Output of a DFT surrogate for known or invented materials (not first-principles results).

Calculations on Fr2LiMg2TaHg8S14 in No. 70 with ML-r²SCAN+rVV10 yield an average electron effective mass of 0.34 m_e.

Calculations on BaNpF7 in No. 205 with ML-DFT-r2SCAN yield an average electron effective mass of 43 m_e.

Calculations on dipotassium imidodisulfate in No. 15 with ML-DFT-r2SCAN yield an average electron effective mass of 0.57 m_e.

With ML-r²SCAN+rVV10, we obtain for C14H12CdO8S in No. 13 an average electron effective mass of 5.1 m_e.

With ML-HSE06 with spin-orbit coupling where it matters, over all directions, we obtain for Mg2CdO3 in No. 36 an average electron effective mass of 0.34 m_e.

With ML-DFT-r2SCAN, we obtain for Cs3Sc5Tl2Si5S20 in No. 146 an average electron effective mass of 4.4 m_e.

With ML-DFT-r2SCAN, we obtain for SrWMoO7 in No. 14 an average electron effective mass of 7.9 m_e.

With ML-r²SCAN+rVV10, we obtain for C9H15SbO8 in No. 4 an average electron effective mass of 6.6 m_e.